InBe12 [I4/mmm], Be_In + In_Be antisite pair, charge: 0 / ML-r2SCAN meta-GGA / energy to exchange two nearby atoms 1.41 eV